Surrogate-model predictions

ML-predicted hybrid DFT (HSE06) gives an interstitial nitrogen atom next to a silver substitutional on silicon in zinc-blende SiGe (an ordered alloy) a pair binding energy for (Ag_Si-N_i)^0 formed from Ag_Si^0 + N_i^0 (positive means attraction) of 0.75 eV. surrogate hybrid DFT (HSE06) gives a strontium substitutional on germanium next to a fluorine substitutional on oxygen in tetragonal germanium oxide a pair binding energy for (F_O-Sr_Ge)^- formed from F_O^+ + Sr_Ge^2- (positive means attraction) of 1.58 eV. ML-estimated hybrid DFT (HSE06) predicts that a nitrogen substitutional on selenium next to a lithium substitutional on tungsten in 2H-tungsten diselenide (space group P6_3/mmc) has a pair binding energy for neutral pair from neutral constituents (positive means attraction) of 0.64 eV. surrogate DFT (r2SCAN) gives Ti migration by the interstitial mechanism in BeO (space group P63mc) (wurtzite, charge +4) a migration barrier of 2.42 eV.